Surrogate-model predictions

According to ML-predicted HSE06, a complex of Cu on the Hf site and interstitial Co in monoclinic HfO2 (remark: shallow levels aren't counted) has a ε(+3/+2) referenced to the valence band edge of 0.05 eV.